Estimated by a model fitted to DFT

With estimated r²SCAN+rVV10, we obtain for hexagonal MgB₂(101̄0) covered by cubic Co₂MnSi(110) an ideal work of separation (W_sep) of 3.67 J m-2.
With estimated r²SCAN+rVV10, we obtain for Fm-3m Pd(100) on R-3m CuRhO2(01-12) (remark: this method failed a lab check: work of separation) an ideal work of separation (W_sep) of 2.3 J m-2.
With estimated r²SCAN+rVV10, we obtain for trigonal CdAs₂O₆(101̄0) covered by hexagonal Nb₃Se₄(112̄0) (remark: this method failed a lab check: work of separation) an ideal work of separation (W_sep) of 1.46 J m-2.
With estimated r²SCAN+rVV10, we obtain for orthorhombic Ti₃B₄(001) covered by hexagonal Os(101̄0) an ideal work of separation (W_sep) of 4.77 J m-2.
With estimated r²SCAN+rVV10, we obtain for cubic PtAl(100) covered by tetragonal NbPd₃(001) an ideal work of separation (W_sep) of 3.67 J m-2.
Calculations on hexagonal ZrTe(101̄1) covered by tetragonal RuO₂(100) with estimated r²SCAN+rVV10 yield an ideal work of separation (W_sep) of 4.32 J m-2.
Calculations on Fm-3m Pt(111) on Pna21 BeSiN2(100) with estimated r²SCAN+rVV10 (remark: this method failed a lab check: work of separation) yield an ideal work of separation (W_sep) of 3.09 J m-2.
Calculations on P21/m TaS3(10-1) on I4/mcm CoSn2(101) with estimated r²SCAN+rVV10 yield an ideal work of separation (W_sep) of 0.35 J m-2.
Calculations on monoclinic Ta₆S(001) covered by TaN(112̄0) [P6̄m2] with estimated r²SCAN+rVV10 yield an ideal work of separation (W_sep) of 4.7 J m-2.
With estimated r²SCAN+rVV10, we obtain for orthorhombic Ca₃SiO(100) covered by cubic AlP(110) an ideal work of separation (W_sep) of 1.17 J m-2.
With estimated r²SCAN+rVV10, we obtain for hexagonal NbAu₂(101̄0) covered by cubic CoAl(110) an ideal work of separation (W_sep) of 4.12 J m-2.
With estimated r²SCAN+rVV10, we obtain for hexagonal LaCu₂(0001) covered by cubic V(110) an ideal work of separation (W_sep) of 3.64 J m-2.
With estimated r²SCAN+rVV10, we obtain for orthorhombic La₃TaO₇(110) covered by rhombohedral Pt₃Te₄(0001) (remark: this method failed a lab check: work of separation) an ideal work of separation (W_sep) of 0.49 J m-2.
With estimated r²SCAN+rVV10, we obtain for orthorhombic Ca₃SiO(001) covered by tetragonal SnO₂(100) an ideal work of separation (W_sep) of 2.19 J m-2.
Calculations on orthorhombic AlInN₂(010) [wurtzite (10-10)] covered by orthorhombic LaGaO₃(110) with estimated r²SCAN+rVV10 yield an ideal work of separation (W_sep) of 1.69 J m-2.
Calculations on the CuZn(110)–Ti-terminated Ti₅Si₃(0001) interface with estimated r²SCAN+rVV10 (remark: this method has passed no lab check, and failed one on pairs that react) yield a separation work of 3.34 J m-2.
Calculations on tetragonal ThOTe(001) covered by cubic Li(110) with estimated r²SCAN+rVV10 (remark: this method failed a lab check: work of separation) yield an ideal work of separation (W_sep) of 1.24 J m-2.
Calculations on tetragonal Nb₅Te₄(110) covered by tetragonal Gd₂BiO₂(101) with estimated r²SCAN+rVV10 yield an ideal work of separation (W_sep) of 0.85 J m-2.
With estimated r²SCAN+rVV10, we obtain for tetragonal SrZnF₄(101) covered by hexagonal MoS₂(0001) an ideal work of separation (W_sep) of 0.27 J m-2.
Calculations on tetragonal In(101) covered by cubic YPd₃(111) with estimated r²SCAN+rVV10 yield an ideal work of separation (W_sep) of 2.34 J m-2.
With estimated r²SCAN+rVV10, we obtain for the Pt(111)–V-terminated V₂AlC(0001) interface (remark: this method has passed no lab check, and failed one on pairs that react) a separation work of 6.27 J m-2.
Calculations on hexagonal KSnAs(101̄0) covered by hexagonal YCu₅(0001) with estimated r²SCAN+rVV10 (remark: this method failed a lab check: work of separation) yield an ideal work of separation (W_sep) of 1.33 J m-2.
With estimated r²SCAN+rVV10, we obtain for tetragonal AlGaAs₂(100) [zincblende (110)] covered by rhombohedral RbDyO₂(101̄1) an ideal work of separation (W_sep) of 1.13 J m-2.
With estimated r²SCAN+rVV10, we obtain for hexagonal Tc(0001) covered by cubic Mo(111) an ideal work of separation (W_sep) of 4.69 J m-2.